Neural-network predictions for materials that may not exist.

formula; space group; theory; formation enthalpy [eV atom⁻¹]
Ca2Zn2In; Immm; ML-DFT (r2SCAN); -0.39